Properties predicted by machine learning for known or invented materials (not first-principles results)

compound; symmetry; method; hole density of states mass [m_e]
triclinic C3H6F3O3SBi2; P-1; ML-r²SCAN+rVV10; 4
monoclinic OsAg3Cl2F6; C2/m; ML-DFT-r2SCAN; 3.6